Al$_{3}$As$_{3}$TeZn (Pmn2$_{1}$) was studied in ML-HSEsol (remark: without LO-TO splitting), where its highest zone-center phonon equals 385 cm⁻¹.
Within ML-r2SCAN, Mg6TiNb4InHg2 (C2/m) is found to have a plasma frequency of 3.01 eV.
a stack of two CoS monolayers was studied in ML-r2SCAN+rVV10 (remark: this method failed a lab check), where its work of separation equals 0.412 J/m².
A (112) slab of CaS$_{3}$ (calcium trisulfide) (P-42$_{1}$m) was studied in ML-r2SCAN+rVV10, where its surface energy equals 0.51 J/m².
The point defect $\mathrm{As_{S}}$ in CuInS$_{2}$ (copper indium sulfide) (P-4m2) was studied in ML-HSE06 (remark: further charges may be stable), where its transition level above valence band (0/-1) equals 0.63 eV.
A (20-1) slab of Ga$_{2}$O$_{3}$ (gallium oxide) (C2/m) (from the bulk band edges) was studied in ML-HSE06, where its ionization energy equals 9.21 eV.
CoFe3O4 (Pmn21) was studied in ML-r2SCAN+U, where its bulk modulus equals 139 GPa.
Within ML-r2SCAN+rVV10, Rb$_{3}$STe (P-3) is found to have a formation energy of -1.16 eV per atom.
Within ML-HSE06, GdLuO$_{3}$ (R-3) is found to have a predicted band gap of 5.81 eV.
the Pt$_{2}$Si(100) (ThH2 structure)/Bi(0001) interface was studied in ML-r2SCAN+rVV10 (remark: this method failed a lab check), where its work of separation equals 1.27 J/m².
Within ML-r2SCAN, amorphous Al71Mg29 oxide (remark: a learned potential made the glass) is found to have a formation energy of -3.04 eV/atom.
Within ML-r2SCAN, AlRu$_{2}$Ti (Pmma) is found to have a plasma frequency of 4.60 eV.
Within ML-r2SCAN, a (10-2) slab of Ag$_{6}$MgNb$_{3}$ (P2$_{1}$/m) is found to have a work function of 4.25 eV.
Within ML-r2SCAN, AgH$_{2}$PSe$_{4}$ (P1) is found to have an electron effective mass of 1.08 electron masses.
Pa4Mn2BiSbO16 (P-1) was studied in ML-HSE06, where its predicted band gap equals 2.75 eV.
Within ML-r2SCAN, PrVO4 (I41/a) is found to have a bulk modulus of 139 GPa.
Within ML-r2SCAN+rVV10, BiLa$_{4}$ScSn$_{2}$Te$_{4}$ (P2$_{1}$/m) is found to have a shear modulus of 29.7 GPa.
Within ML-r2SCAN with HSE06 band edges, the point defect $\mathrm{Nb_{Ti}}$ in O$_{5}$Pb$_{2}$Ti (Aea2) (remark: further charges may be stable) is found to have a transition level above valence band (+1/0) of 2.04 eV.
the interface of InP with Al$_{0.0625}$Ga$_{0.9375}$As$_{0.875}$Sb$_{0.125}$, (001) orientation, at the in-plane lattice constant of InP was studied in ML-HSE06 with spin–orbit coupling (remark: this method failed a lab check), where its electron barrier from the first layer into the second equals -0.06 eV.
Within ML-HSE06, CsHfPo$_{2}$ (C2/c) is found to have a predicted band gap of 1.10 eV.
amorphous Se60Mg40 oxide was studied in ML-r2SCAN (remark: a learned potential made the glass), where its formation energy equals -1.99 eV/atom.
Migration of the O vacancy in KNpO$_{4}$Rb (I4mm) (ion charge: -2, path: the easiest) was studied in ML-HSE06 on a learned potential's paths, where its migration barrier equals 0.62 eV.
Within ML-r2SCAN+rVV10, Al$_{3}$GeS$_{12}$SbSi$_{3}$ (P-31m) is found to have a mean lattice thermal conductivity with one isotope of each element at 300 K by the Boltzmann equation in r2SCAN of 2.64 W/(m K).
Within ML-r2SCAN with HSE06 band edges, α-Ga$_{2}$O$_{3}$(0001) covered by Nb$_{5}$Sb$_{4}$ (remark: this method failed a lab check) is found to have an electron barrier of 1.07 eV.